Learned estimates of DFT results for real and hypothetical materials.

compound  space group  method  remark  result
GeV4Se8  I-4m2  ML-r2SCAN+U  without LO-TO splitting  top zone-centre optical mode 314 1/cm
1L-InSe contacted by Ru(11-20)  -  ML-r2SCAN+rVV10 with HSE06 band edges  this method failed a lab check  φBn 1.0 eV